These notes report only estimates from a machine-learned model of what the named methods would give, not calculations or measurements. Some random noise has been added.

Within the estimated HSE06 approximation, the total neutral-cluster binding energy for a cluster of one Ge and two Bi substituted next to a vacancy in diamond cubic Si takes the value 4.4 eV.
Here the binding energy (positive if they attract) (between neutral defects) for substitutional magnesium on the zinc site neighboring an interstitial fluorine atom in TeZn (F-43m, no. 216) is given by estimated HSE06 as 1.9 eV.
According to estimated HSE06, the binding energy (positive if bound) for neutral pair from neutral constituents for a Zn–Ni defect pair (Znᵢ–Niᵢ) in zinc-blende Si₀.₅Ge₀.₅ (F4̄3m, No. 216, ordered alloy) equals 0.87 eV.
In this work, the Eb (neutral pair from neutral constituents, energy cost of separating the pair) for the copper–palladium complex (Cu_{i}–Pd_{i}) in cubic GaAs at the estimated HSE06 level is 1.1 eV.
We report the estimated HSE06 E_bind (isolated defects minus complex) for neutral pair from neutral constituents for Nb on Ge's site next to interstitial Au in zinc-blende SiGe (F-43m, an ordered alloy) as 3.2 eV.
Modelling the a-Ga$_{0.7}$La$_{0.3}$O$_{1.5}$/silicon(001) heterointerface hosting the manganese interstitial (remark: an idealized interface; a learned potential made the glass) with estimated r²SCAN, one finds that the bulk-to-interface segregation energy is about 0.3 eV.
The estimated r²SCAN+rVV10 functional places the relaxed work of separation for the zinc(0001)/molybdenum disilicide-type molybdenum disilicide (110) interface after the addition of nitrogen at 11.3 atoms per nm² (remark: this method has passed no lab check, and failed one on pairs that react) at 1.1 J m⁻².
For the indium(101)-on-titanium disilicide (010) (C54 type) interface carrying 8.6e14 atoms/cm² of magnesium (remark: this method has passed no lab check, and failed one on pairs that react), we find the estimated r²SCAN+rVV10 interfacial work of separation to be 1.5 J m⁻².
Estimated r²SCAN+rVV10 relaxed adhesion energy (work per area to split the interface, minimized over which surface keeps the impurity) for bismuth(0001) on monoclinic tungsten trioxide-type tungsten trioxide (001) with a sheet density of 1.2e15 sulfur atoms per cm² where the two meet (remark: this method failed a lab check: a work of adhesion's change between two substrates): 0.5 J m⁻².
Going by estimated r²SCAN, the relaxed separation work (lower of the values for leaving the impurity on the film or on the substrate) for monoclinic tungsten trioxide-type tungsten trioxide (001) coated with bismuth(0001), with an amount of sulfur equivalent to 1.67 ML at the boundary (remark: not checked against measurements) should be 0.1 J m⁻².
Estimated binding energy Eb (neutral defects, energy released on pairing) for an O–Cl defect pair (O_i–Cl_O) in θ-alumina (estimated HSE06): 2.50 eV.
The estimated r²SCAN prediction for the segregation energy (final minus initial energy as the dopant leaves the semiconductor interior for the best interface site) of an extra boron atom between lattice sites at the interface that germanium(111) forms with vanadium disilicide (CrSi2 type) (remark: an idealized interface) is -3.9 eV.
Estimated E_b for neutral pair from neutral constituents (isolated defects minus complex) for the (Se_{N}–W_{i}) defect complex in h-boron nitride (estimated HSE06): 0.4 eV.
Entry for scandium(0001) bonded to CrB-type vanadium monoboride (101) with 5.9 atoms/nm² of chlorine in between (remark: this method has passed no lab check, and failed one on pairs that react): estimated r²SCAN+rVV10 work of separation = 2.3 J m⁻².
